Estimates, from a fitted model

A: CaIr0.17Pt0.83O3 has an ML-estimated highest phonon frequency of 659 cm⁻¹.